Machine-learning estimates, not calculations

1. ruthenium aluminide (100) [Pm-3m] with a SrSn2As2(0001) [R-3m] overlayer: estimated r2SCAN+rVV10 work of separation 2.7 J/m²
2. Ir(111) on NaF(001) (rock salt structure): estimated r2SCAN+rVV10 (remark: this method failed a lab check: a work of adhesion's change between two substrates) work of separation 0.48 J/m²
3. cadmium diphosphide (100) [Pna21] with an indium(110) [I4/mmm] overlayer: estimated r2SCAN+rVV10 (remark: this method failed a lab check: work of separation) work of separation 0.8 J/m²
4. RbHoSe2(10-14) [R-3m] with a nickel diantimonide (010) [Pnnm] overlayer: estimated r2SCAN+rVV10 (remark: this method failed a lab check: work of separation) work of separation 0.4 J/m²
5. Ba2ZnN2(101) [I4/mmm] with a CaIn2P2(0001) [P63/mmc] overlayer: estimated r2SCAN+rVV10 work of separation 1.02 J/m²
6. gold(001)/rock salt-type hafnium carbide (001) stack: estimated r2SCAN+rVV10 (remark: this method has passed no lab check, and failed one on pairs that react) work of separation 1.99 J/m²
7. magnesium antimonate (101) [P42/mnm] with a vanadium aluminum carbide (10-10) [P63/mmc] overlayer: estimated r2SCAN+rVV10 (remark: this method failed a lab check: work of separation) work of separation 2.06 J/m²
8. KYS2(10-14) [R-3m] with a V3Sb(110) [Pm-3n] overlayer: estimated r2SCAN+rVV10 (remark: this method failed a lab check: work of separation) work of separation 1.75 J/m²
9. Fd-3m LuIr2(110) on Pbcn V2C(110): estimated r2SCAN+rVV10 work of separation 6.22 J/m²
10. titanium(10-11) [P63/mmc] with a Ti3Ge(101) [I-4] overlayer: estimated r2SCAN+rVV10 work of separation 3.91 J/m²
11. B13C2(01-12) [R-3m] with a chrome carbide (001) [Pnma] overlayer: estimated r2SCAN+rVV10 work of separation 5.52 J/m²
12. Pm-3m CuAu3(111) on R-3m B13C2(0001): estimated r2SCAN+rVV10 work of separation 2.87 J/m²
13. zinc germanium arsenide (110) [I-42d] with a tantalum tetratelluride (100) [P4/mcc] overlayer: estimated r2SCAN+rVV10 (remark: this method failed a lab check: work of separation) work of separation 0.48 J/m²
14. P4/mmm MnIr(110) on P63/mmc YSF(0001): estimated r2SCAN+rVV10 (remark: this method failed a lab check: work of separation) work of separation 1.13 J/m²
15. Pd(001) on TiSi(001) (FeB structure): estimated r2SCAN+rVV10 (remark: this method has passed no lab check, and failed one on pairs that react) work of separation 4.18 J/m²
16. I4/mmm TiGa3(101) on P4/mmm PdHg(101): estimated r2SCAN+rVV10 work of separation 2.34 J/m²